Estimated by a model fitted to DFT

According to ML-predicted r2SCAN+rVV10, hexagonal MoTe2 (0001) deposited on Li2S (111) has a work of separation of 0.28 J/m².

At the ML-predicted r2SCAN+rVV10 level, Zr3Al3C5 (0001) deposited on NiBr2 (0001) (remark: this method failed a lab check: work of separation) shows a work of separation of 0.63 J/m².

According to ML-predicted r2SCAN+rVV10, ScPt (110) deposited on GaBO3 (10-11) (remark: this method failed a lab check: work of separation) has a work of separation of 1.85 J/m².

At the ML-predicted r2SCAN+rVV10 level, V3Sn (100) deposited on Cu3NbSe4 (100) (remark: this method failed a lab check: work of separation) shows a work of separation of 1.55 J/m².

According to ML-predicted r2SCAN+rVV10, Na (110) deposited on RbTmS2 (10-14) (remark: this method failed a lab check: work of separation) has a work of separation of 0.69 J/m².

At the ML-predicted r2SCAN+rVV10 level, SrIn2O4 (001) deposited on CdCl2 (0001) shows a work of separation of 0.4 J/m².

According to ML-predicted r2SCAN+rVV10, Ti2O3 (01-12) deposited on SeO2 (100) (remark: this method failed a lab check: work of separation) has a work of separation of 1.15 J/m².

According to ML-predicted r2SCAN+rVV10, NbRu (101) deposited on LuPd (100) has a work of separation of 3.5 J/m².

According to ML-predicted r2SCAN+rVV10, Pm-3n Mo3Si(100) on Pm-3m YbHg(100) has a work of separation of 2.7 J/m².

According to ML-predicted r2SCAN+rVV10, Ti3InN (111) deposited on V3B2 (110) has a work of separation of 4.88 J/m².

At the ML-predicted r2SCAN+rVV10 level, Ag2ZnSnS4 (001) deposited on rhombohedral MoS2 (0001) shows a work of separation of 0.39 J/m².

According to ML-predicted r2SCAN+rVV10, GaSb (111)A deposited on MgAl2C2 (0001) has a work of separation of 0.84 J/m².

At the ML-predicted r2SCAN+rVV10 level, Nb3Sn (111) deposited on AuSn (0001) shows a work of separation of 3.41 J/m².

According to ML-predicted r2SCAN+rVV10, ScF3 (110) deposited on Cs2PtCl6 (110) has a work of separation of 0.26 J/m².

According to ML-predicted r2SCAN+rVV10, LaGa2 (0001) deposited on Ba2MgWO6 (111) (remark: this method failed a lab check: work of separation) has a work of separation of 1.7 J/m².

At the ML-predicted r2SCAN+rVV10 level, Zr5Si3 (10-10) deposited on Sb2Se3 (101) (remark: this method failed a lab check: work of separation) shows a work of separation of 2.69 J/m².

At the ML-predicted r2SCAN+rVV10 level, P6/mmm ScB2(11-20) on Cmcm ZrSi2(001) shows a work of separation of 3.09 J/m².

At the ML-predicted r2SCAN+rVV10 level, β-W (100) deposited on Nd2O2Se (0001) (remark: this method failed a lab check: work of separation) shows a work of separation of 2.1 J/m².

According to ML-predicted r2SCAN+rVV10, Fm-3m Pt(100) on Pm-3m TaIr3(111) has a work of separation of 5.05 J/m².

At the ML-predicted r2SCAN+rVV10 level, NbRu (101) deposited on Ba2In2O5 (100) (remark: this method failed a lab check: work of separation) shows a work of separation of 3.09 J/m².

At the ML-predicted r2SCAN+rVV10 level, Im-3m Ir3Ge7(100) on Pm-3m SrTiO3(100) (remark: this method failed a lab check: work of separation) shows a work of separation of 0.98 J/m².

At the ML-predicted r2SCAN+rVV10 level, Ta (110)/Al2SiO5 (101) (remark: this method failed a lab check: a work of adhesion's change between two substrates) shows a work of separation of 1.57 J/m².

At the ML-predicted r2SCAN+rVV10 level, Im-3m W(110) on I4/mmm MoSi2(101) shows a work of separation of 4.57 J/m².

At the ML-predicted r2SCAN+rVV10 level, P4/mmm FePt(101) on Fd-3m Ge(110) (remark: this method failed a lab check: work of separation) shows a work of separation of 2.52 J/m².

At the ML-predicted r2SCAN+rVV10 level, HoRh (110) deposited on SnO2 (110) (remark: this method failed a lab check: work of separation) shows a work of separation of 2.9 J/m².

At the ML-predicted r2SCAN+rVV10 level, I-4 Zr3Te(101) on Cmce Ga(111) shows a work of separation of 2.57 J/m².

According to ML-predicted r2SCAN+rVV10, TbMg (100) deposited on BiInO3 (100) (remark: this method failed a lab check: work of separation) has a work of separation of 3.68 J/m².

According to ML-predicted r2SCAN+rVV10, ThN (100) deposited on BaSnF6 (10-10) (remark: this method failed a lab check: work of separation) has a work of separation of 2.54 J/m².

At the ML-predicted r2SCAN+rVV10 level, Ag (111)/α-silicon nitride-structured Si3N4 (0001) (remark: this method failed its lab check) shows a work of separation of 0.79 J/m².

According to ML-predicted r2SCAN+rVV10, Ti2GaN (10-10) deposited on LaCu2 (10-11) has a work of separation of 1.54 J/m².

At the ML-predicted r2SCAN+rVV10 level, ScB12 (110) deposited on FePt (100) shows a work of separation of 4.81 J/m².

According to ML-predicted r2SCAN+rVV10, Ir (100) deposited on MnAs (10-10) has a work of separation of 3.58 J/m².